# Values estimated by a neural network for materials that may not exist (not simulated directly)

ML-r2SCAN run on SrAg2In2 (space group I4/mmm) finished: ΔE_f = -0.3 eV atom⁻¹
ML-r²SCAN+rVV10 with HSE06 band edges run on SiC(110) (zinc blende structure) covered by Ru(0001) finished: n-type barrier height = 0.8 eV
ML-r²SCAN+rVV10 run on a-Ge0.07Te0.81S0.12 (remark: a learned potential made the glass) finished: energy of formation = 0.1 eV atom⁻¹
ML-r2SCAN run on crystalline Nb3Ru–amorphous Al2O3 interface, with 4.5 interfacial O atoms per nm² (remark: a learned potential made the glass) finished: unrelaxed work of adhesion = 2.4 J/m2